Rough figures, taken from calculations and perturbed at random.

We consider a-Ti0.62Si0.38/Si contact sample #1 with Si-site As in the film (site #8, neighbors 6 × Ti, 2 × Si), for which the approximate r2SCAN (Ansatz, on VASP's structure) dopant segregation energy referenced to the bulk is -0.5 eV.
For a system consisting of P substituting for Ge in the film of an amorphous Ti0.50(Si,Ge)0.50 contact on Si0.5Ge0.5 (site 3, 5 Ti and 2 Ge neighbors, sample 3), the approximate HSE06 + SOC dopant segregation energy referenced to the bulk is -1.6 eV.
For Se_Si at the a-Ti0.50Si0.50/Si interface (wide sample 4, layer 1, site 3, nearest neighbors: 3 Ti, 3 Si), we find the approximate HSE06 + SOC dopant segregation energy referenced to the bulk to be about -1.4 eV.
As for the In-for-Si substitution at plane 3, site 2 (4-fold coordinated by Si) in a-Ti0.50Si0.50-on-Si contact sample 11, the dopant segregation energy referenced to the bulk with approximate r2SCAN (VASP, relaxed, spin orbit: False) comes out at -1.16 eV.
Q: What is the approximate HSE06 + SOC dopant segregation energy referenced to the bulk for the Si0.5Ge0.5/amorphous Ti0.50(Si,Ge)0.50 interface (sample 9) with In in place of Si at site 2 of layer 3 (neighboring atoms: 2 Ge and 2 Si)? A: -1.1 eV.
When Sn-doped a-Ti0.33(Si,Ge)0.67/Si0.5Ge0.5 contact sample 3 (dopant on Si site 2, layer 4, neighbors: 4 Si) is treated with approximate r2SCAN (VASP, relaxed, spin orbit: False), the dopant segregation energy referenced to the bulk is about 0.1 eV.
The value we adopt for the approximate r2SCAN (VASP, relaxed) dopant segregation energy referenced to the bulk of the Sb_Si point defect with 4 Ti, 2 Ge and 2 Si neighbours in amorphous Ti0.33(Si,Ge)0.67 at its contact with the Si0.5Ge0.5 substrate (site 7 of sample 4) is -0.78 eV.
In this work, the dopant segregation energy referenced to the bulk for Ga for Si in plane 3 (site 1, with 1 Ge and 3 Si as neighbours) at a contact of amorphous Ti0.50(Si,Ge)0.50 on Si0.5Ge0.5, wide sample 3 at the approximate HSE06 + SOC level is about -0.2 eV.
Within approximate r2SCAN (Ansatz, on VASP's structure, k points: 4, spin orbit: False), the dopant segregation energy referenced to the bulk for sulfur incorporated interstitially in an amorphous Hf0.50Si0.50 film contacting Si (site 3 of sample 4, with 1 hafnium and 5 silicon neighbors) comes to -2.7 eV.
The approximate r2SCAN (Ansatz, unrelaxed) result for the dopant segregation energy referenced to the bulk of In substituting for Si in the film (site 10, 4 Ti and 3 Si neighbors) of the amorphous Ti0.50Si0.50/Si contact (wide sample 10) is about -1.30 eV.
Based on approximate HSE06 + SOC, the dopant segregation energy referenced to the bulk for P_Si at the a-Pt0.50Si0.50/Si contact (sample 3, plane 1, site 1, neighbours: 2 Pt, 2 Si) is estimated at -0.98 eV.
